These calculated values have been blurred a little, so none is exact

* diamond-cubic Ge (Fd-3m), Si_Ge-Li_i complex: approximate HSE06 binding energy with the Fermi level at the valence band's top 0.07 eV
* rutile SnO2, Ga on Sn's site next to Sb on Sn's site: approximate HSE06 transition level above valence band (+1/0) 0.16 eV
* monoclinic HfO2 (P21/c), nearest-neighbor pair of Ti in place of one Hf atom and Al replacing a Hf atom: approximate HSE06 (remark: the host may rearrange around Al_Hf–Ti_Hf(+1)) E(+1/0) − E_VBM 0.26 eV
* β-Si3N4, C on Si's site next to a vacancy of N: approximate HSE06 (remark: C_Si–v_N(-3) can rearrange into a lower defect; C_Si–v_N can rearrange into a lower defect; C_Si(-4) can rearrange into a lower defect; some electrons of C_Si(-4) may be the host's own; C_Si(-4) may not be converged) binding energy when E_F lies at the conduction band's bottom -0.18 eV
* fluorite CaF2, Y on Ca's site next to interstitial F: approximate HSE06 binding energy in the neutral charge state 7.44 eV
* CdTe (F-43m), interstitially diffusing Cr, q = +1, zinc-blende, unpaired electrons: 5: approximate r2SCAN (remark: The lowest form's or the saddle's largest moves, in the smaller cell and then in HSE06, add up to over 0.8 Å, so HSE06's value is less sure) migration barrier (in all three dimensions) 0.43 eV
* wurtzite AlN, nearest-neighbour configuration of Ca on the Al sublattice and Sc at a site normally held by Al: approximate HSE06 ε(0/-1) referenced to the valence band edge 0.9 eV
* wurtzite ZnO, nearest-neighbour pair of Sn at a site normally held by Zn and Cu occupying one Zn site: approximate HSE06 transition level above valence band (+2/+1) 1.02 eV
* anatase TiO2, single H interstitial adjacent to a single Mg atom replacing Ti: approximate HSE06 (remark: the host may rearrange around Mg_Ti–H_i(+1)) binding energy (positive if they attract) (Mg_Ti(0) + H_i(+1) → Mg_Ti–H_i(+1)) 0.69 eV
* α-Al2O3, complex of substitutional C on the O site and Si substituting for Al at nearest-neighbour separation: approximate HSE06 +3/+2 level relative to the VBM 2.25 eV
* zinc-blende GaAs, N on the As sublattice and Ga on the As sublattice side by side: approximate HSE06 thermodynamic 0/-1 level above the valence band 0.66 eV
* La2O3 (P-3m1), W(i)^+6, hexagonal: approximate HSE06 diffusion barrier (within the (0 0 1) plane) 1.56 eV
* 4H-SiC, B at a Si site next to substitutional Sc on the Si sublattice: approximate HSE06 binding energy of the 0 complex 1.08 eV
* Y2O3, +2 state of W_int, bixbyite, unpaired electrons: 2: approximate r2SCAN activation energy for migration (in all three dimensions) 2.55 eV
* bixbyite In2O3 (Ia-3), extra, interstitial oxygen atom beside a silicon atom occupying an indium site: approximate HSE06 energy lowering upon pairing, Si_In(+1) + O_i(+1) → Si_In–O_i(+2) 0.67 eV
* Si-I, complex of B replacing a Si atom and N replacing a Si atom: approximate HSE06 binding energy (positive if they attract) (B_Si(-1) + N_Si(+1) → B_Si–N_Si(0)) 0.52 eV